# Learned estimates of DFT results for known or invented materials (not simulated directly)

With ML-r²SCAN+U+rVV10 and HSE06, we obtain for Cl8 Ga2 Mn1 (Pc, monoclinic) a refractive index of 1.70.
Calculations on Ag1 In2 Li1 Te4 (I-4, tetragonal) with ML-r²SCAN+rVV10 yield a highest phonon frequency of 317 cm-1.
With ML-r2SCAN meta-GGA, we obtain for Ni1 Pd1 Sn2 Sr1 (I-4m2, tetragonal) an interband ε2 (1.5 eV) of 8.6.
With ML-r2SCAN meta-GGA, we obtain for SrMg9Pd3 (C2/m) a transverse sound speed of 2.43 km/s.
With ML-r2SCAN meta-GGA, we obtain for O4 Ra1 W1 (I4₁/a, tetragonal) a predicted least direct gap with spin-orbit coupling of 5.34 eV.
Calculations on Ni1 S1 Ti1 Zn1 (P4mm, tetragonal) with ML-r2SCAN meta-GGA yield an elastic constant (C12) of 85 GPa.
With ML-r2SCAN meta-GGA, we obtain for Hf3 Mg2 Ni4 Sc1 (P2/m, monoclinic) a volume of 17.1 Å³/atom.
Calculations on Ag2 H6 O6 P10 Si10 (C2/c, monoclinic) with ML-r²SCAN+rVV10 yield a Poisson ratio of 0.273.
With ML-r²SCAN + spin-orbit coupling, we obtain for ordered Cs₀.₇₅K₀.₇₅Na₀.₅TlI₃ (P2/m, monoclinic) a valence spin splitting coefficient α of 0.0000 eV Å.
With ML-r²SCAN+rVV10 shifted to the HSE06 gap, we obtain for Br4 Nb1 O1 Rb1 (C2, monoclinic) a Abbe number of 7.8.
Calculations on F-43m GaAs(110) on R-3m SrZrN2(10-14) with ML-r²SCAN+rVV10 yield a shortest distance across of 1.95 Å.
Calculations on Y2Be2SiO7 (P-421m) with ML-HSE06 hybrid DFT yield a predicted least direct gap of 7.06 eV.
With ML-r2SCAN meta-GGA, we obtain for Ca1 O4 Y2 (Pnma, orthorhombic) a predicted least direct gap slope with log volume of 1.43 eV.
Calculations on Cu1 In1 Mg2 Se4 (P-1, triclinic) with ML-r²SCAN+rVV10 and r²SCAN yield a strongest infrared line's intensity of 336 km/mol.
Calculations on Ni1 Rh1 Si4 (R-3m, rhombohedral) with ML-r2SCAN meta-GGA yield a magnon bandwidth of 211 meV.
Calculations on Bi1 I5 Sn1 (Cm, monoclinic) with ML-r²SCAN shifted to the HSE06 gap yield a birefringence at long wavelengths of 0.085.
With ML-r²SCAN with HSE06 band edges, we obtain for a ZrZn₂ contact on indium arsenide (110) (remark: this method failed a lab check) a hole barrier of 0.77 eV.
With ML-r²SCAN+rVV10, we obtain for F-43m GaSb(110) on P2/c ScNbO4(110), fit 2 an interface dipole of 0.56 eV.
With ML-r2SCAN meta-GGA, we obtain for Co1 Ge3 (Pmm2, orthorhombic) a plasmonic quality −ε1/ε2 at 633 nm of 0.01.
Calculations on Bi1 Ga1 S8 Zr4 (Pnma, orthorhombic) with ML-r2SCAN meta-GGA yield a vibrational free energy (298 K) of -10 meV/atom.
Calculations on Cr1 V1 (Pm-3m, cubic) with ML-r2SCAN meta-GGA yield a lead of parallel spins over the best other order of -201 meV per magnetic atom.
With ML-r2SCAN meta-GGA, we obtain for N1 Re1 Si2 Ti1 Zr4 (C2/m, monoclinic) a states at Fermi level of 0.467 per eV per atom.
With ML-r²SCAN+rVV10 with HSE06 band edges, we obtain for F substituting for Te in ordered Mg₀.₂₅Hg₀.₇₅Te (P-43m, cubic) (growth conditions most conducive to defect formation) (remark: further charges may be stable) a formation energy with Fermi level at valence band top (charge -1) of 2.84 eV.
Calculations on Ta5Mn3Al42Ge4 (P3m1) with ML-r2SCAN meta-GGA yield a longitudinal sound speed of 6.50 km/s.